Values estimated by a neural network for possibly hypothetical materials (not calculations)

At the ML-r2SCAN+rVV10 with HSE06 band edges level, V_Ni in NiGa3As2Te2 (space group P-4m2, tetragonal) (defect formation energy minimized over growth conditions) (remark: further charges may be stable) shows an E_f(q = 0, E_F = E_VBM) of 0.71 eV.
At the ML-r2SCAN meta-GGA level, rubidium tetrafluoroberyllate (space group P2_1/c, monoclinic) (absolute temperature 300 K) shows a median lifetime of heat-carrying phonons of 3.02 ps.